Estimated by a model fitted to DFT

Nb₃Al₂C (110) (P4₁32)/ZnSe (110) (F-43m) was studied in ML-estimated r2SCAN+rVV10 (remark: this method failed a lab check: work of separation), where its work of separation W_sep equals 1.61 J/m2.

K₂PtS₂ (011) (Immm)/CaGeN₂ (110) (I-42d) was studied in ML-estimated r2SCAN+rVV10, where its work of separation W_sep equals 0.45 J/m2.

Within ML-estimated r2SCAN+rVV10, P-3m1 Sc2C(0001) on Fm-3m PtIn2(111) is found to have a work of separation W_sep of 2.29 J/m2.

Within ML-estimated r2SCAN+rVV10, Ni (100) (Fm-3m)/NdTe (100) (Fm-3m) is found to have a work of separation W_sep of 2.47 J/m2.